Estimates for ideal, clean interfaces

compound, method, interface separation energy [J/m^2]
Mo2C (101)/Cu2GeTe3 (010), ML-predicted r2SCAN+rVV10, 2.6